Estimated by a model fitted to DFT

| formula | theory | remark | work of separation [J/m²] |
|---|---|---|---|
| P4/mmm NbRu(101) on Pnna SnWO4(010) | ML-estimated r2SCAN+rVV10 | this method failed a lab check: work of separation | 1.8 |
| CoPt(001) (P4/mmm)/TiO2(110) (P4_2/mnm) | ML-estimated r2SCAN+rVV10 | this method failed a lab check: work of separation | 1.5 |